Machine-learning estimates, not calculations

Task: estimate the ML-HSE result for a defect pair of a titanium-on-zirconium substitution and a selenium-on-oxygen substitution (Ti_Zr–Se_O) in zircon (ZrSiO4).
Answer: binding energy (positive if they attract) (Se_O(+1) + Ti_Zr(0) → Se_O–Ti_Zr(+1)) 0.55 eV

Task: estimate the ML-estimated HSE result for a defect pair of an iron-on-carbon substitution and a chlorine-on-carbon substitution (Fe_C–Cl_C) in 4H-SiC (remark: shallow levels aren't counted).
Answer: transition level above valence band (+1/0) 2.6 eV

Q: What does ML-predicted HSE give for a defect pair of lithium in an interstitial position and lithium in an interstitial position (Li_i–Li_i) in wurtzite GaN?
A: The binding energy (positive if they attract) (Li_i(+1) + Li_i(+1) → Li_i–Li_i(+2)) is -0.29 eV.

Task: estimate the estimated HSE result for a defect pair of hydrogen in an interstitial position and a scandium-on-silicon substitution (H_i–Sc_Si) in beta-Si3N4.
Answer: binding energy (positive if they attract) (Fermi level at the valence band's top) 0.72 eV